Estimated by a model fitted to DFT

ML-predicted HSE06 run on monoclinic HfO2, Br on the O sublattice next to Ta on the Hf sublattice (remark: shallow levels aren't counted) finished: ε(+2/+1) − E_V = 4.06 eV